Task: estimate the ML-r²SCAN with HSE06 band edges result for magnesium incorporated on the thallium sublattice in AuCs8In5Tl6 [R-3] (in the growth limit that most favours this defect) (remark: further charges may be stable).
Answer: energy of defect formation with the Fermi level at the gap centre 0.7 eV

Task: estimate the ML model of a dielectric-dependent hybrid + spin-orbit coupling result for the NaNbO3–SrSnO3 heterointerface grown on NaNbO3(001) (remark: this method failed a lab check).
Answer: VBO (NaNbO3 relative to SrSnO3) 0.5 eV

Task: estimate the ML-hybrid DFT (HSE06) result for N2NbPSe2 [I4_1md].
Answer: formation energy from the elements -0.5 eV per atom

Task: estimate the ML-r²SCAN with HSE06 band edges result for iron incorporated on the calcium sublattice in CaSiSr [Pnma] (remark: further charges may be stable).
Answer: (+/0) level relative to the valence band maximum 0.3 eV